Ca (111) in contact with B-terminated ZrB2 (0001)
functional: ML-r²SCAN+rVV10
remark: this method failed a lab check
work of interfacial separation per unit area: 3.91 J/m2

CuZn (110) in contact with YF3 (001)
functional: ML-r²SCAN+rVV10
remark: this method failed a lab check
work of interfacial separation per unit area: 0.56 J/m2

Cu (001) in contact with CaTiO3 (100)
functional: ML-r²SCAN+rVV10
remark: this method failed a lab check
work of interfacial separation per unit area: 1.05 J/m2

Os (0001) in contact with WSi2 (001)
functional: ML-r²SCAN+rVV10
remark: this method failed a lab check
work of interfacial separation per unit area: 4.83 J/m2

Al (001) in contact with AlF3 (10−10)
functional: ML-r²SCAN+rVV10
remark: this method failed a lab check
work of interfacial separation per unit area: 0.19 J/m2

Mg(0001) on Ga2O3(010) (β-gallia structure)
functional: ML-r²SCAN+rVV10
remark: this method failed a lab check
work of interfacial separation per unit area: 2.35 J/m2

Pd (111) in contact with NaCl (001)
functional: ML-r²SCAN+rVV10
remark: this method failed a lab check
work of interfacial separation per unit area: 0.59 J/m2

Tl (0001) in contact with ZnGa2O4 (001)
functional: ML-r²SCAN+rVV10
remark: this method failed a lab check
work of interfacial separation per unit area: 0.72 J/m2

Co (0001) in contact with Ti2N (101)
functional: ML-r²SCAN+rVV10
remark: this method failed a lab check
work of interfacial separation per unit area: 3.40 J/m2

Ti (0001) in contact with C49-type TiSi2 (111)
functional: ML-r²SCAN+rVV10
remark: this method failed a lab check
work of interfacial separation per unit area: 4.20 J/m2

Ag (111) in contact with MgAl2O4 (001)
functional: ML-r²SCAN+rVV10
remark: this method failed a lab check
work of interfacial separation per unit area: 0.63 J/m2

Be(0001) on ZrO2(−111) (baddeleyite structure)
functional: ML-r²SCAN+rVV10
remark: this method failed a lab check
work of interfacial separation per unit area: 1.13 J/m2

Cu(001) on HfC(110) (rock salt structure)
functional: ML-r²SCAN+rVV10
remark: this method failed a lab check
work of interfacial separation per unit area: 3.65 J/m2

Pb (111) in contact with VN (110)
functional: ML-r²SCAN+rVV10
remark: this method failed a lab check
work of interfacial separation per unit area: 1.53 J/m2

Ir (111) in contact with TaSi2 (0001)
functional: ML-r²SCAN+rVV10
remark: this method failed a lab check
work of interfacial separation per unit area: 5.61 J/m2

In (101) in contact with PbF2 (110)
functional: ML-r²SCAN+rVV10
remark: this method failed a lab check
work of interfacial separation per unit area: 0.37 J/m2